Approximate values from a learned model:

formula, symmetry, theory, result
Al3Sb3Si4, "P1, #1", ML-r2SCAN+rVV10, predicted band gap E_g 0.73 eV
silver(111)/corundum-structured gallium oxide (01−12) interface, -, ML-r2SCAN+rVV10 with HSE06 band edges, n-type Schottky barrier 1.36 eV